Task: estimate the ML-r²SCAN result for a Lu₃Ti gate on amorphous ZrO₂ (remark: a learned potential made the glass; this method failed a lab check).
Answer: effective gate work function φ_m,eff 3.6 eV

Task: estimate the ML-r²SCAN+U result for ordered W₀.₅Mo₀.₅BO₃ (R-3).
Answer: formation energy -2.3 eV/atom

Q: What does ML-r²SCAN give for melt-quenched amorphous Si₀.₄₁La₀.₃Al₀.₂₉O₁.₃₇N₀.₂₂ (remark: a learned potential made the glass)?
A: The formation energy per atom (ΔE_f) is -3.0 eV/atom.

Q: What does ML-r²SCAN give for Ba₁₁SnO₁₂ (Cm)?
A: The average linear thermal expansion coefficient at room temperature is 14 10⁻⁶/K.

Task: estimate the ML-r²SCAN+rVV10 with HSE06 band edges result for V_Te in Bi₂TeO₂ (R3m) (in the growth that favours it most) (remark: further charges may be stable).
Answer: formation energy with the Fermi level at midgap 0.2 eV

Q: What does ML-r²SCAN give for HfScTi₅Si₃ (R-3)?
A: The shear modulus is 72 GPa.

Q: What does ML-r²SCAN+rVV10 with HSE06 band edges give for Hᵢ in RbF₃ (Pnma) (remark: further charges may be stable)?
A: The ε(+/0) − E_v is 2.4 eV.

Task: estimate the ML-r²SCAN result for TcAu₂Tl₅ (P321).
Answer: bulk modulus K 48 GPa

Task: estimate the ML-r²SCAN result for VNi₂ deposited on O-terminated diamond (110).
Answer: areal energy density of the interface -1.8 J/m2

Q: What does ML-r²SCAN give for YWO₄ (P2₁/m)?
A: The high-frequency dielectric constant is 5.2.

Task: estimate the ML-r²SCAN result for the (0001) face of LaWRh₄ (P6/mmm).
Answer: surface formation energy 1.7 J/m2

Task: estimate the ML-r²SCAN result for the (Br_Se + Se_Br) defect complex in Br₃Se (Pmmn) (charge: 0).
Answer: formation energy of a close antisite pair 1.4 eV